Surrogate-model predictions

Compound & Theory & Work of separation per unit area [J/m2] \\
\hline
LaRh₂(111) [Fd-3m] deposited on Rh₂P(100) [Fm-3m] & ML-estimated r²SCAN+rVV10 & 3.4 \\